Estimated by a model fitted to DFT

- Pa-3 PdAs2(110) on Im-3m W(110): estimated r2SCAN+rVV10 work of separation (WoS) 3.35 J/m²
- Cmmm BiTi8O7(010) on P4/nmm BiOF(001): estimated r2SCAN+rVV10 (remark: this method failed a lab check: work of separation) work of separation (WoS) 0.85 J/m²
- Cmcm HfSi2(010) on F-43m GaN(110): estimated r2SCAN+rVV10 (remark: this method failed a lab check: work of separation) work of separation (WoS) 2.35 J/m²
- NbO (100) [Pm-3m] on top of Fe3Al (111) [Fm-3m]: estimated r2SCAN+rVV10 work of separation (WoS) 3.82 J/m²
- Ni3Si (110) [Pm-3m] on top of Bi2O2Te (103) [I4/mmm]: estimated r2SCAN+rVV10 (remark: this method failed a lab check: work of separation) work of separation (WoS) 2.11 J/m²
- Pnma LaGaO3(110) on Fm-3m Rb2Se(111): estimated r2SCAN+rVV10 work of separation (WoS) 0.78 J/m²
- PdCu3 (100) [Pm-3m] on top of Ni3Sn4 (100) [C2/m]: estimated r2SCAN+rVV10 work of separation (WoS) 2.88 J/m²
- TiAl3 (101) [I4/mmm] on top of CaAgAs (0001) [P-62m]: estimated r2SCAN+rVV10 (remark: this method failed a lab check: work of separation) work of separation (WoS) 1.39 J/m²
- Nb3B2 (110) [P4/mbm] on top of Se (10-10) [P3_121]: estimated r2SCAN+rVV10 (remark: this method failed a lab check: work of separation) work of separation (WoS) 3.9 J/m²
- TiSi2 (010) [Cmcm] on top of ZnSe (100) [F-43m]: estimated r2SCAN+rVV10 (remark: this method failed a lab check: work of separation) work of separation (WoS) 1.42 J/m²
- Pd (111) in contact with SiO2 (111) (α-cristobalite structure): estimated r2SCAN+rVV10 (remark: this method failed a lab check: a work of adhesion's change between two substrates) interfacial cleavage energy 0.78 J/m²
- SmRh (111) [Pm-3m] on top of Ti6O (0001) [P-31c]: estimated r2SCAN+rVV10 work of separation (WoS) 4.05 J/m²
- Cu3Sn (001) [Pmmn] on top of CdGeAs2 (110) [I-42d]: estimated r2SCAN+rVV10 (remark: this method failed a lab check: work of separation) work of separation (WoS) 1.26 J/m²
- Mo5Si3 (110) [I4/mcm] on top of Rb2SnCl6 (100) [Fm-3m]: estimated r2SCAN+rVV10 (remark: this method failed a lab check: work of separation) work of separation (WoS) 0.62 J/m²
- CaPdF6 (01-12) [R-3] on top of CaNb2O6 (100) [Pbcn]: estimated r2SCAN+rVV10 work of separation (WoS) 0.93 J/m²
- Fm-3m Pb(100) on P4/mmm K2PdCl4(201): estimated r2SCAN+rVV10 (remark: this method failed a lab check: work of separation) work of separation (WoS) 0.27 J/m²